# Approximate values from a learned model for known or invented materials (not calculations)

* InₓAl₁₋ₓAs (x = 0.75)/Al₀.₆₂₅Ga₀.₃₇₅As₀.₆₈₇₅Sb₀.₃₁₂₅ interface, strained to Al₀.₂₅Ga₀.₇₅As (001): ML-HSE06 with spin–orbit coupling (remark: this method failed a lab check) electron barrier from the first layer into the second 0.53 eV
* In₀.₁₈₇₅Al₀.₃₁₂₅Ga₀.₅N/GaN interface, strained to Al₀.₁₈₇₅Ga₀.₈₁₂₅N (0001): ML-HSE06 with spin–orbit coupling (remark: this method failed a lab check) electron barrier from the first layer into the second 0.18 eV
* ZnSe₁₋ₓTeₓ (x = 0.3125)/ZnSe interface, strained to GaAs (110): ML-HSE06 with spin–orbit coupling (remark: this method failed a lab check) electron barrier from the first layer into the second -0.16 eV
* GaAs0.625P0.375/Al0.6875Ga0.3125As on In0.875Al0.125P(001): ML-HSE06 with spin–orbit coupling (remark: this method failed a lab check) electron barrier from the first layer into the second 0.26 eV
* Ge0.875Sn0.125/AlAs0.375P0.5625Sb0.0625 on AlAs0.4375P0.5625(110): ML-HSE06 with spin–orbit coupling (remark: this method failed a lab check) electron barrier from the first layer into the second 0.06 eV
* Hg₀.₁₂₅Zn₀.₈₇₅Se₀.₆₂₅Te₀.₃₇₅/Al₀.₁₂₅Ga₀.₈₇₅As₀.₁₈₇₅Sb₀.₈₁₂₅ interface, strained to InP (110): ML-HSE06 with spin–orbit coupling (remark: this method failed a lab check) electron barrier from the first layer into the second 0.27 eV
* ZnₓCd₁₋ₓSe (x = 0.6875)/AlₓGa₁₋ₓAs (x = 0.375) interface, strained to Zn₀.₈₇₅Cd₀.₁₂₅Se (001): ML-HSE06 with spin–orbit coupling (remark: this method failed a lab check) electron barrier from the first layer into the second 0.49 eV
* InₓAl₁₋ₓAs (x = 0.3125)/Hg₀.₂₅Mg₀.₇₅S₀.₈₇₅Te₀.₁₂₅ interface, strained to InP (001): ML-HSE06 with spin–orbit coupling (remark: this method failed a lab check) electron barrier from the first layer into the second -0.47 eV